Task: estimate the ML model of a dielectric-dependent hybrid+SOC result for a NaNbO3/SrSn0.5Hf0.5O3 heterostructure, pseudomorphic on NaNbO3(001) (remark: this method failed a lab check).
Answer: valence band step from SrHf0.5Sn0.5O3 to NaNbO3 0.4 eV

Q: What does ML-r2SCAN+rVV10 give for Y3ScTe6 (R-3, no. 148)?
A: The conduction-band effective mass is 1.3 m_e.

Task: estimate the ML-r2SCAN+rVV10 result for single-layer InSe in contact with Sc(0001).
Answer: ideal work of separation (unrelaxed) 5.6 J m-2

Q: What does ML-r2SCAN meta-GGA give for the (010) facet of La4Sn3Au2O3 (Pmc2_1, no. 26)?
A: The surface energy γ is 0.9 J m-2.